ML-r2SCAN gives amorphous Nb0.54Ti0.25Sn0.21Ox (remark: a learned potential made the glass) a low-frequency dielectric constant of 22.0.